Machine-learning estimates (not simulated directly)

| Crystal | Symmetry | Functional | Energy offset of the second conduction band from the first [eV] |
|---|---|---|---|
| SrAgRbBr₄ | P2₁/m | ML-r²SCAN+rVV10 | 1.2 |
| BeLiKS₂ | I-4m2 | ML-r2SCAN | 1.0 |